A fitted model's guesses for known or invented materials

1. MgSc deposited on amorphous HfO2, with 4.5 interfacial O atoms per nm²: ML-r²SCAN (remark: a learned potential made the glass; this method failed a lab check) WF_eff 3.34 eV
2. orthorhombic ZnHg4P2Br2Cl2 (space group Pnma, no. 62): ML-HSE estimated bandgap 2.79 eV